* Ir5NiLa8 [I-4, #82]: ML-r²SCAN elastic stiffness constant C13 52 GPa
* At3Br2Cl [P2_12_12, #18]: ML-r2SCAN+rVV10 elastic stiffness constant C13 7 GPa
* AgScW2O8 [P1]: ML-r²SCAN elastic stiffness constant C13 96 GPa
* SmMnSb2 [P4/nmm]: ML-r²SCAN elastic stiffness constant C13 43 GPa
* Al2GaCuPt2Ca3 [I4mm, #107]: ML-r²SCAN elastic stiffness constant C13 48 GPa
* NiCaAs2O7 [P-1, #2]: ML-r2SCAN+U elastic stiffness constant C13 59 GPa
* Al3Rh2RuZr2Hf [Amm2, #38]: ML-r²SCAN elastic stiffness constant C13 140 GPa
* Ga2CuPd [P2_1, #4]: ML-r²SCAN elastic stiffness constant C13 97 GPa
* GaTe3 [Pbca, #61]: ML-r2SCAN+rVV10 elastic stiffness constant C13 13 GPa
* Zn2AgIn8 [P4/mmm]: ML-r²SCAN elastic stiffness constant C13 45 GPa
* Sc3Si4P2Pd4Pt2 [P1, #1]: ML-r²SCAN elastic stiffness constant C13 115 GPa
* CdP2Se3O3 [R3]: ML-r2SCAN+rVV10 elastic stiffness constant C13 13 GPa
* NaIn3S2O14H6 [R-3m, #166]: ML-r2SCAN+U elastic stiffness constant C13 32 GPa
* Zn15YLa2Sr12 [P4/mmm, #123]: ML-r²SCAN elastic stiffness constant C13 20 GPa
* Ca3Ga2Sn4 [C2/m]: ML-r²SCAN elastic stiffness constant C13 23 GPa
* Mn4As3Ir2PtO2 [P4/mmm, #123]: ML-r²SCAN elastic stiffness constant C13 80 GPa
* La2MgZr12Au6 [P4/mmm]: ML-r²SCAN elastic stiffness constant C13 76 GPa
* Cu3Na3P2 [R-3m, #166]: ML-r²SCAN elastic stiffness constant C13 18 GPa
* BaSiN2 [Pna2_1, #33]: ML-r²SCAN elastic stiffness constant C13 72 GPa
* CaYGaB [P63/mmc]: ML-r²SCAN elastic stiffness constant C13 27 GPa
* Y2RuZnC [P4/mmm]: ML-r²SCAN elastic stiffness constant C13 48 GPa
* CaBiH2O6 [R-3, #148]: ML-r²SCAN elastic stiffness constant C13 45 GPa
* Mn4Bi2O [R3m]: ML-r2SCAN+rVV10 elastic stiffness constant C13 34 GPa
* AlIn2Se4 [I-42m, #121]: ML-r2SCAN+rVV10 elastic stiffness constant C13 20 GPa
* Fe2MnCs3Cl9 [Cm, #8]: ML-r2SCAN+U+rVV10 elastic stiffness constant C13 17 GPa
* Al5HfZr5 [C2/m, #12]: ML-r²SCAN elastic stiffness constant C13 61 GPa
* Mo4Cu3Zr12P5 [R3m, #160]: ML-r²SCAN elastic stiffness constant C13 95 GPa
* Ba6AgO2 [C2/m]: ML-r2SCAN+rVV10 elastic stiffness constant C13 7 GPa
* PtNiBaSi5 [P2, #3]: ML-r²SCAN elastic stiffness constant C13 67 GPa
* WTi3Ca6SrBa [P1, #1]: ML-r²SCAN elastic stiffness constant C13 12 GPa
* C15H15NO8 [P-1]: ML-r2SCAN+rVV10 elastic stiffness constant C13 13 GPa
* ordered Co3Sn0.5Ge0.5 [P4/mmm, #123]: ML-r²SCAN elastic stiffness constant C13 145 GPa